Properties predicted by machine learning

When Rh(111) on B-ended MgB2(0001) (aluminium diboride structure) is calculated with ML-r2SCAN+rVV10 (remark: this method failed a lab check), the work of separation (WoS) is 5.37 J/m^2.
We ran ML-r2SCAN+rVV10 on Mo(110) on KMgF3(110) (cubic perovskite structure) (remark: this method failed a lab check) and found that its work of separation (WoS) is 0.77 J/m^2.
When the Li(110)/RhSi(001) interface is calculated with ML-r2SCAN+rVV10 (remark: this method failed a lab check), the work of separation (WoS) is 2.33 J/m^2.
When the Cr(110)/B-terminated W<sub>2</sub>B(001) interface is calculated with ML-r2SCAN+rVV10 (remark: this method failed a lab check), the work of separation (WoS) is 4.89 J/m^2.
We ran ML-r2SCAN+rVV10 on the W(110)/Li<sub>2</sub>CO<sub>3</sub>(001) interface (remark: this method failed a lab check) and found that its work of separation (WoS) is 0.48 J/m^2.
When the CuAu(101)/rutile-structured SiO<sub>2</sub>(100) interface is calculated with ML-r2SCAN+rVV10 (remark: this method failed a lab check), the work of separation (WoS) is 0.37 J/m^2.
We ran ML-r2SCAN+rVV10 on the V(110)/C-terminated WC(0001) interface (remark: this method failed a lab check) and found that its work of separation (WoS) is 6.59 J/m^2.
We ran ML-r2SCAN+rVV10 on the Pd(001)/LiTaO<sub>3</sub>(11−20) interface (remark: this method failed a lab check) and found that its work of separation (WoS) is 1.30 J/m^2.
We ran ML-r2SCAN+rVV10 on the Al(111)/LiYF<sub>4</sub>(112) interface (remark: this method failed a lab check) and found that its work of separation (WoS) is 0.35 J/m^2.
When the CoAl(110)/TiN(001) interface is calculated with ML-r2SCAN+rVV10 (remark: this method failed a lab check), the work of separation (WoS) is 2.13 J/m^2.
We ran ML-r2SCAN+rVV10 on the Na(110)/PdSi(111) interface (remark: this method failed a lab check) and found that its work of separation (WoS) is 1.51 J/m^2.
We ran ML-r2SCAN+rVV10 on the Ca(111)/ZrSiO<sub>4</sub>(101) interface (remark: this method failed a lab check) and found that its work of separation (WoS) is 1.59 J/m^2.